Formula & Theory & Remark & Hole barrier [eV] \\
\hline
hexagonal WS$_{2}$(0001) covered by tetragonal NbP(101) & ML-r2SCAN+rVV10 with HSE06 band edges & this method failed a lab check & 0.94 \\
tetragonal AgGaSe$_{2}$(110) covered by hexagonal Pd$_{2}$Si(11$\bar{2}$1) & ML-r2SCAN+rVV10 with HSE06 band edges & this method failed a lab check & 1.06 \\